Sc₃Co₇S₂ [R-3m] was studied in ML-r²SCAN, where its lowest energy among non-FM spin configurations, referenced to FM equals 5 meV per magnetic atom.
ZnPtO₃ [Cmcm] was studied in ML-r2SCAN + spin-orbit coupling, where its spin-splitting strength α in the conduction band equals 0.0000 eV Å.
Within ML-r2SCAN+rVV10 with HSE06 band edges, a trigonal MgBe₂N₂(0001)/cubic InP(111)B stack is found to have a CBO (film relative to the substrate) of 3.25 eV.
Within ML-r²SCAN, La₁₁Sc₃Al₁₂Ga₁₂ [Immm] is found to have an imaginary dielectric function ε2 (interband only) at 0.5 eV of 53.
Bi₄Nb₁₀MoOsO₃₆ [P-1] was studied in ML-r²SCAN, where its largest atomic magnetic moment equals 0.96 μ_B.
K5Ni4MnO10 [P-1] was studied in ML-r2SCAN+U shifted to the HSE06 gap, where its 589 nm absorption coefficient due to k-conserving transitions equals 0.6 per μm.
Within ML-r2SCAN+rVV10, Au₃PtSb₈ [R3m] is found to have an imaginary dielectric function ε2 (interband only) at 1 eV of 43.2.
Mn₃AlC [Cmcm] was studied in ML-r²SCAN, where its arithmetic mean of the phonon frequencies equals 299 cm-1.
an In₀.₅Al₀.₅P/Ge heterostructure on GaAs(001) was studied in ML-HSE06 + spin-orbit coupling, where its predicted bandgap of the first layer equals 2.19 eV.
Ga2Al2SiO8 [C2/m] was studied in ML-r²SCAN, where its minimum lattice contribution to the thermal conductivity equals 2.18 W/mK.
CsPd₁₅La₂ [Cmcm] was studied in ML-r²SCAN, where its magnetic moment equals 0.001 Bohr magnetons per atom.
Within ML-r2SCAN+rVV10 and r2SCAN, AlSiSe₃ [P-31m] is found to have an infrared intensity sum of 1824 km/mol.
MgTiN₂ [Pnma] was studied in ML-r²SCAN, where its m*h,∥c equals 0.87 m_e.
LuNpO4 [P4/mmm] was studied in ML-r²SCAN, where its Young's modulus equals 235 GPa.
ZrRu₄Ga₃ [R-3m] was studied in ML-r²SCAN, where its luminous transmittance of a 10 nm thick film equals 26.0 %.
Within ML-r²SCAN, La₆RuIr₂Cu [R3] is found to have a first (lowest) plasmon energy of 10.7 eV.
Tm₂Au₂Zn [P4₂/mnm] was studied in ML-r²SCAN, where its imaginary dielectric function ε2 (interband only) at 1.5 eV equals 22.1.
Within ML-r2SCAN shifted to the HSE06 gap, LiHgAlF₆ [R3m] is found to have a refractive index in the long-wavelength limit of 1.524.
GaTiAsO₆ [P-31c] was studied in ML-r2SCAN + spin-orbit coupling, where its r2SCAN+SOC band gap equals 2.63 eV.
GeTeSe [I4₁/a] was studied in ML-r2SCAN+rVV10, where its vm equals 1.46 km/s.
Within ML-r2SCAN+rVV10, Cs₃RbV₁₂Sb₂₀ [P31m] is found to have an imaginary dielectric function ε2 (interband only) at 5 eV of 8.45.
Within ML-r2SCAN + spin-orbit coupling, InSiS₃ [C2/m] is found to have a SOC-induced valence-band spin splitting of 0.00 meV.
Within ML-r2SCAN+rVV10 with HSE06 band edges, F on Se's site in BiSb7Se12 [C2/m] (in the growth that favours it most) (remark: further charges may be stable) is found to have a ΔEf(q = -1) with the Fermi energy at the VBM of 1.62 eV.
Ba2Cd(SO3)3 [P-1] was studied in ML-r2SCAN+U, where its predicted smallest direct band-gap energy Eg,dir equals 4.27 eV.